Estimates, from a fitted model

Columns: ML-estimated formation enthalpy [eV/atom]; ML-estimated θ_D [K]; ML-estimated thermal conductivity κ [W/(m K)]; ML-estimated melting point T_m [K]; ML-estimated thermal expansion coefficient α [10⁻⁶/K]
Mn2AlCu -0.16, 400, 12.3, 1379, 17.5
Sc18S11 -1.67, 420, 10.2, 2047, 12.7
Sr3Li4Be2H14 -0.44, 540, 2.89, 966, 19.0
SrPr2PdO5 -2.94, 380, 2.23, 2235, 10.5
SrAs2O6 -2.05, 490, 7.3, 1532, 8.7
VCu3 0.09, 350, 31.7, 1290, 14.2
Pr2Pt2Sn -1.07, 210, 13.8, 1762, 12.5
Al4Ni3 -0.59, 570, 73, 1587, 11.4
PrFO -4.16, 380, 4.90, 2347, 12.6
Ti7In -0.11, 370, 6.5, 1662, 10.0
CdCrSe4 -0.50, 210, 1.44, 1081, 9.5
CsGaC2F8 -2.31, 180, 1.05, 432, 30.2
LiBiBr4 -1.05, 130, 0.407, 618, 30.8
HfV2CO9 -2.49, 350, 3.05, 1372, 3.5
BaC2O4 -2.07, 270, 2.14, 1000, 19.8
Cs2Ge2CuO6 -1.80, 260, 2.02, 1268, 13.2
LiAlF4 -3.72, 600, 7.0, 985, 14.4
Nb2CuF12 -2.96, 260, 1.53, 627, 20.3
La3Ni9(OH)19Cl8 -1.51, 390, 2.60, 1068, 16.6
Zn2N6 0.43, 280, 2.87, 569, 22.6
YbRuO3 -2.34, 410, 4.39, 1881, 8.8
ScMn1.14Co0.76O4 -2.57, 520, 3.92, 1829, 8.3
Be2B2O5 -2.90, 920, 14.4, 1455, 7.2
Li3InP2 [#206] -0.70, 440, 4.95, 1303, 17.5
Dy2CoS4 [#82] -1.79, 290, 1.65, 1684, 11.3
Ba6Ge3O4 -2.01, 230, 0.94, 1520, 15.3
Ag3SeOF5 -1.21, 150, 0.360, 582, 26.3
SnPd8 -0.26, 260, 36.9, 1593, 12.9
MgH8TeO8 -1.32, 450, 1.37, 641, 22.4
B2Bi2O9Pr2 -2.62, 350, 1.57, 1507, 12.6
Ag0.84Ge0.16 0.03, 210, 46.7, 920, 21.2
AlOF -3.73, 830, 25.0, 1807, 7.5